# Machine-learning estimates (not simulated directly)

[ML-r²SCAN+rVV10 shifted to the HSE06 gap] C₁₀H₁₂O₄Se (space group P2₁): direct absorption at 589 nm = 0 per μm
[ML-r²SCAN shifted to the HSE06 gap + SOC] ZnAl2Te4 (space group I-4): direct absorption at 589 nm = 0 per μm